Na4FeNiW2F18 (P212121); ML-DFT-r2SCAN; formation energy from the elements -2.82 eV/atom